- Sc2Mo3Ru4Ga3C6 [P-62m]: ML-r2SCAN estimated bandgap 0.00 eV
- AuCu contact to β-Ga2O3(001): ML-r2SCAN specific interfacial energy 1.68 J/m2
- 1L h-BN contacted by Bi(01-12): ML-r²SCAN+rVV10 unrelaxed work of adhesion 0.27 J/m2
- (11-20)-oriented ordered MgSe0.75S0.25 surface [R3m]: ML-r²SCAN+rVV10 valence band maximum below the vacuum level 6.47 eV
- AgAu2NbTe4 [P-42m]: ML-r²SCAN+rVV10 bulk modulus B0 30.9 GPa
- K4MgP14 [P2/c]: ML-HSEsol formation energy -0.39 eV per atom
- amorphous Nb66Si34 at 2.417 g/cm³: ML-r²SCAN+rVV10 (remark: a learned potential made the glass) modulus of elasticity 192 GPa
- barium trisulfide [P-421m], I substituting for S: ML-HSE06 (remark: further charges may be stable) (0/+) charge transition level above the VBM 0.93 eV
- GaAl5Sb6 [P31m], Al interstitial: ML-HSE06 (remark: further charges may be stable) (0/+) charge transition level above the VBM 1.41 eV
- Ca2Nb3Sn5 [Ibam], (101) surface: ML-RPBE RPBE adsorption energy of O -1.55 eV
- (10-13)-oriented Ca2CdO3 surface [P-3m1]: ML-r²SCAN+rVV10 valence band maximum below the vacuum level 4.53 eV
- Nb4N5 contact to AlGaAs2(110): ML-r²SCAN with HSE06 band edges (remark: this method failed a lab check) Schottky barrier height for electrons 1.00 eV
- amorphous Se-Bi-Sb (28 at.% Bi and 6 at.% Sb, balance Se): ML-r²SCAN with HSE06's shift (remark: a learned potential made the glass; this method failed a lab check) estimated Tauc band gap 1.37 eV
- Pd5Mo4Ni [P4/mmm]: ML-r2SCAN plasma frequency ωp 5.46 eV
- In0.25Al0.75Sb/AlAs0.25Sb0.75 on AlSb(001): ML-HSE06 + spin-orbit coupling (remark: this method failed a lab check) CBM of the second layer relative to the first layer -0.26 eV
- amorphous indium tin silicon hafnium oxide (Sn/(In+Sn+Si+Hf) = 0.21, Si/(In+Sn+Si+Hf) = 0.08, Hf/(In+Sn+Si+Hf) = 0.04): ML-r²SCAN+rVV10 (remark: a learned potential made the glass) formation energy per atom -1.97 eV per atom
- Co5RhGa6 [Cmmm]: ML-r2SCAN plasma frequency ωp 4.12 eV
- TiNi2Ga contact to InAlAs2(110): ML-r2SCAN specific interfacial energy 0.75 J/m2
- KCaFe(O2)F4 [Cm]: ML-PBEsol formation energy -2.45 eV per atom
- ScAl3 on ZnO(10-10): ML-r²SCAN with HSE06 band edges (remark: this method failed a lab check) Schottky barrier height for electrons -0.37 eV
- Cu2ZnGeTe3S [Cm], Mg substituting for Cu: ML-r²SCAN+rVV10 with HSE06 band edges (remark: further charges may be stable) (0/+) charge transition level above the VBM 0.47 eV
- PbZnGeO4 [P63]: ML-r²SCAN+U bulk modulus B0 51.8 GPa
- hafnium molybdate [C2/m]: ML-r²SCAN+rVV10 static relative permittivity 15.6
- CoMn4Te8 [C2/m], paired Co-on-Mn and Mn-on-Co antisites, charge: 0: ML-r2SCAN formation energy of a close antisite pair 0.40 eV
- (111)-oriented BaLa2MnTe5 surface [I4/mcm]: ML-r²SCAN+U valence band maximum below the vacuum level 4.84 eV
- Lu4Ni3Ge5C2 [P4/nmm]: ML-r2SCAN estimated bandgap 0.00 eV
- amorphous Hf82Al13Ti5 oxide: ML-r²SCAN+rVV10 (remark: a learned potential made the glass) modulus of elasticity 150 GPa
- Cr3Pd2Pt3 [Immm]: ML-r2SCAN plasma frequency ωp 3.18 eV
- Fm-3m Rh(100) on I41/amd ZrSiO4(110): ML-r²SCAN+rVV10 (remark: this method failed a lab check) work of separation (WoS) 1.35 J/m2
- AlTaO4(010)/YNiSb(110) heterojunction: ML-r²SCAN+rVV10 with HSE06 band edges VBM of the film relative to the substrate -4.16 eV
- C10H18P2Pb [C2/c]: ML-r²SCAN+rVV10 shear modulus of elasticity 5.3 GPa
- (310)-oriented BaBeTe2 surface [I-42d]: ML-r²SCAN+rVV10 valence band maximum below the vacuum level 4.68 eV